Estimates, from a fitted model

# ML-estimated bandgap [electron-volts]; ML-estimated coefficient of thermal expansion [ppm/°C]
P0.9Sb1.1O3, 3.86 19.4
Tb4GaAs0.1Sb0.9S9, 2.21 11.8
MnLu0.4Y0.6O3, 1.13 8.9
AgGa0.9Al0.1Te2, 1.39 8.2
Sr2NiTeO5.92S0.08, 3.89 11.3
BeGa2Se4, 2.96 9.3
Sc0.8Al0.2F3, 9.43 -1.2
Ba2Ho9O27Ta4Y, 4.50 7.8
NaS6Sb3Sr, 1.75 19.5
Li2O4SrZr, 5.48 13.9
Cd0.98Ni0.02O, 2.45 13.9
CsK2As (Fm-3m), 1.01 39.4
Si0.001TePb0.999, 0.30 20.4
Al0.9B0.1As, 2.01 4.9
As2Mg2Sr, 1.69 13.7
SnNF (R-3m), 2.63 9.9
cubic KNZn (F-43m, #216), 1.29 19.0
H2O4SiZn, 6.08 7.9
Cs2RhSe8, 1.30 26.2
MgS4Tm2, 3.29 7.3
Mo0.26W0.74S1.66Se0.34, 1.95 7.5
Cs3Sb1.44Bi0.56Cl9, 2.81 33.9
Br6GaNd, 3.68 25.4
NaGd(PS3)2, 2.87 17.7
Br3Gd3O6W, 3.40 13.1
CeTeCl0.9Br0.1, 1.79 16.7
O6ReRhSr2, 0.26 8.8
Li0.67Ni0.71Pd0.29O2, 0.98 14.4
monoclinic BHS2 (P21/c, #14), 4.11 21.5
Cs0.4K0.6TmZnSe3, 2.47 19.8
orthorhombic HoCr0.4Fe0.6O3 (Pnma, #62), 1.91 9.3
LiGa0.8In0.2Se2, 2.97 10.1